# Neural-network predictions for possibly hypothetical materials

| Crystal | Symmetry | System | Method | Surface energy per unit area [J/m^2] |
|---|---|---|---|---|
| Zn2Ta2O7 | C2/m | (20-1) surface | ML-DFT (r2SCAN) | 0.76 |